Estimates, from a fitted model

# ML-estimated Debye temperature θ_D [K]
LuCoGe = 330
NbNi1.6Pd0.4Sn = 200
NbV2 = 320
B3H12O8V = 410
Ba2O4Rh (I4_1/acd) = 350
B2CrLaTa2 = 350
AsBeNd = 420
MnPtP0.6Si0.4 (Pnma) = 270
Co2O = 360
O9PSe = 220
BPRu2Sm = 370
FeSeBr = 180
GdCuP2 = 310
Zr2Na2As2O = 260
Cu4LuPt = 270
Au2CeSb2 = 180
Cs6SrZn3Br14 = 120
LaCo2P1.8Ge0.2 = 420
chromium diarsenide = 430
iridium tetraiodide = 110
Nb3Si0.75Ga0.25 = 340
Al5FeSb2 = 330
CCr2Pb = 290
La0.6Ti0.4 = 170
GdIn19Pt5Sr3 = 200
LiMn3Zn1.8Ni0.2O8 = 520
Ni21Si20Pb = 470
GeS5Si2 = 260
MgSb0.12Pb0.03 = 300
Be2.99Y0.01Sb2 = 330
AgLaPt2 = 210
Au2In7Sm (I4/mmm) = 180